Cu (111) bonded to fluorite-structured CaF2 (111)
functional: ML-r2SCAN+rVV10 with HSE06 band edges
n-type SBH: 3.99 eV

Ag2NiGaF8 (P2/m, no. 10)
functional: ML-r2SCAN+U
elastic shear modulus: 14.6 GPa

K2ZnMo2O8 (Cm, no. 8)
functional: ML-r2SCAN+rVV10
hole effective mass: 8.4 m0

Zr14Sc3Rh3 (C2/m), (001) surface
functional: ML-DFT-r2SCAN
surface energy: 1.64 J/m²

RhRu on amorphous HfO2 with 7 O/nm² between them
functional: ML-DFT-r2SCAN
remark: a learned potential made the glass
unrelaxed work of separation: 1.95 J/m²

In5Ir4Hg (P4/mmm, no. 123)
functional: ML-DFT-r2SCAN
elastic shear modulus: 42.2 GPa

CsRb2CuO2 (I4/mmm)
functional: ML-DFT-HSE06
estimated electronic band gap: 2.71 eV

La2Se2S (Ibam, no. 72)
functional: ML-r2SCAN+rVV10
bulk modulus: 66 GPa

Rb4Na2PuBiBr6Cl6 (C2, no. 5)
functional: ML-r2SCAN+U
formation energy from the elements: -1.93 eV/atom

Sr3VS2N2H (C2/c, no. 15), carriers: holes
functional: ML-HSE06 with spin-orbit coupling where it matters, averaged at 300 K, over all directions
avg. m_h* at the HSE06 level: 2.32 m0

Pca21 CoAsS(010) on Fd-3m Gd2Ti2O7(100)
functional: ML-r2SCAN+rVV10 with HSE06 band edges
remark: 4f levels left out
valence-band offset (CoAsS minus Gd2Ti2O7): 2.22 eV

RbNa5Te3 (P42/mnm, no. 136)
functional: ML-HSEsol
estimated electronic band gap: 2.56 eV

amorphous Ge37Se43Te20
functional: ML-r2SCAN+rVV10
remark: a learned potential made the glass
ρ: 4.69 g cm⁻³

amorphous HfO2-ZrO2-Ta2O5 (27.5 mol% ZrO2 and 5.8 mol% Ta2O5, balance HfO2)
functional: ML-DFT-r2SCAN
remark: a learned potential made the glass
static dielectric constant: 20.6

ScAl3 deposited on GaSb (110)
functional: ML-r2SCAN with HSE06 band edges
remark: this method failed a lab check
n-type SBH: 0.29 eV

Cs2In (P63/mmc, no. 194), (21-30) face
functional: ML-r2SCAN+rVV10
workfunction: 1.84 eV

crystalline W3Ta on a-HfO2, with 7 O/nm² at the interface
functional: ML-DFT-r2SCAN
remark: a learned potential made the glass
unrelaxed work of separation: 3.06 J/m²

ZrO2 (P42/nmc, no. 137), (100) face, from the bulk band edges
functional: ML-DFT-r2SCAN
ionisation energy: 6.33 eV

IrSn deposited on Si (110), with segregated Al
functional: ML-r2SCAN with HSE06 band edges
remark: this method failed a lab check
n-type SBH: 0.65 eV

Nb5Si3 deposited on β-Ga2O3 (-201)
functional: ML-r2SCAN with HSE06 band edges
remark: this method failed a lab check
n-type SBH: 0.00 eV

Mg3Zr2Mn3In4O16 (R3), at 300 K
functional: ML-r2SCAN+U
isotopically pure κ_ph: 6.8 W m⁻¹ K⁻¹

rhombohedral Al2O3 (0001)/orthorhombic Ca2Si (001) stack
functional: ML-r2SCAN+rVV10 with HSE06 band edges
valence-band offset (Al2O3 minus Ca2Si): -5.68 eV

La2O2(SO4) (C2/c, no. 15), (310) face
functional: ML-r2SCAN+rVV10
ionisation energy: 6.47 eV

GaNbO4 (C2/m, no. 12), Se_O
functional: ML-DFT-HSE06
remark: further charges may be stable
acceptor ionization energy (0/−): 4.36 eV